ML estimates for known or invented materials:

Q: What does ML-DFT (r2SCAN) give for an ErSi/ZnTe(001) Schottky junction?
A: The specific interface energy γ_i is -0.08 J/m^2.

Task: estimate the ML-r2SCAN+rVV10 result for Ba2ZnMoO6 (Fm-3m).
Answer: B_0 148 GPa

Task: estimate the ML-hybrid DFT (HSE06) result for interstitial oxygen (O_i) in ordered Ge0.25Si0.75O2 (P3221) (remark: further charges may be stable).
Answer: (0/-) level relative to the valence band maximum 3.85 eV

Task: estimate the ML-r2SCAN+rVV10 result for a-ZrO2-ZnO-Ta2O5-SnO2 (molar ratio 66:23.4:6.4:4.3) (remark: a learned potential made the glass).
Answer: mass per unit volume 6.02 g/cm3

Task: estimate the ML-RPBE result for the (001) CsSc4SnO2Te2 surface (P4/mmm).
Answer: E_ad of S using RPBE -0.51 eV

Q: What does ML-DFT (r2SCAN) give for a-Si0.66Al0.34O0.79N0.7 (remark: a learned potential made the glass)?
A: The DC dielectric constant is 7.5.

Q: What does ML-r2SCAN+rVV10 give for trigonal BaZnO2(01-12)/cubic FeSi(100) (remark: this method failed a lab check)?
A: The work of separation per unit area is 2.05 J/m^2.

Q: What does ML-r2SCAN+rVV10 give for amorphous Mg20Se55S25 (remark: a learned potential made the glass)?
A: The mass per unit volume is 3.57 g/cm3.